{"formula": "potassium scandium zirconium selenide K₃Sc₇Zr₃Se₁₅", "sg": "#8", "xc": "ML-r2SCAN meta-GGA", "remark": "without LO-TO splitting", "highest zone-center phonon [cm⁻¹]": 291}
{"formula": "barium calcium fluoride BaCa₂F₆", "sg": "#14", "xc": "ML-r2SCAN meta-GGA", "remark": "without LO-TO splitting", "highest zone-center phonon [cm⁻¹]": 434}
{"formula": "As3 Cd2 N1 Si2", "sg": "#5", "xc": "ML-r2SCAN meta-GGA", "remark": "without LO-TO splitting", "highest zone-center phonon [cm⁻¹]": 717}
{"formula": "Zr3In3NiIr2Se9", "sg": "Pm", "xc": "ML-r2SCAN meta-GGA", "remark": "without LO-TO splitting", "highest zone-center phonon [cm⁻¹]": 270}
{"formula": "thulium iron molybdenum oxide Tm₃Fe₅Mo₂O₁₅", "sg": "#6", "xc": "ML-r2SCANh", "remark": "without LO-TO splitting", "highest zone-center phonon [cm⁻¹]": 725}
{"formula": "Ca1 Fe2 O14 P4", "sg": "#16", "xc": "ML-r2SCAN+U", "remark": "without LO-TO splitting", "highest zone-center phonon [cm⁻¹]": 1258}
{"formula": "strontium bismuth osmium oxide Sr₂BiOsO₆", "sg": "#99", "xc": "ML-r2SCAN meta-GGA", "remark": "without LO-TO splitting", "highest zone-center phonon [cm⁻¹]": 756}
{"formula": "As1 B2 La2 O9 Sb1", "sg": "#166", "xc": "ML-r2SCANh", "remark": "without LO-TO splitting", "highest zone-center phonon [cm⁻¹]": 1252}
{"formula": "lanthanum copper tungsten oxide LaCuW₂O₈", "sg": "#2", "xc": "ML-HSE06 hybrid DFT", "remark": "without LO-TO splitting", "highest zone-center phonon [cm⁻¹]": 946}
{"formula": "BaTeSiS4", "sg": "P21/m", "xc": "ML-r2SCAN+rVV10", "remark": "without LO-TO splitting", "highest zone-center phonon [cm⁻¹]": 572}
{"formula": "calcium iron tantalum oxide Ca₂FeTaO₆", "sg": "#146", "xc": "ML-r2SCAN+U", "remark": "without LO-TO splitting", "highest zone-center phonon [cm⁻¹]": 818}
{"formula": "magnesium zinc selenide MgZnSe₂", "sg": "#156", "xc": "ML-r2SCAN+rVV10", "remark": "without LO-TO splitting", "highest zone-center phonon [cm⁻¹]": 303}